Every entry in this file is a machine-learned estimate of what the listed functional would return, not a calculated or measured result. Some random noise has been added.

The pair stabilization energy (energy saved by combining two neutral defects into a neutral complex) obtained with ML-estimated HSE06 for P substituting for O and substitutional P on the Cu site side by side in cuprite Cu2O is 1.98 eV.
As for substitutional Bi on the P site and Ta at an interstitial site on neighbouring sites in InP (F-43m), the association energy (energy released on pairing, with all species neutral) with ML-estimated HSE06 comes out at about 0.83 eV.
Method: ML-estimated r2SCAN; property: segregation energy (final minus initial energy as the dopant leaves the semiconductor interior for the best interface site); structure: a substitutional B atom at the plane of contact between ZrSi2 and SiGe(110) (remark: an idealized interface); value: -1.1 eV.
For an interstitial Nb atom at an interface site in the amorphous TiZrO4/Ge(001) stack (remark: an idealized interface; a learned potential made the glass), we find the ML-estimated r2SCAN interface segregation energy to be -3.16 eV.
